{"compound": "ScB2 on top of Si (111), with segregated Sn", "method": "ML-r2SCAN with HSE06 band edges", "remark": "this method failed a lab check", "ΦBn [eV]": 0.35}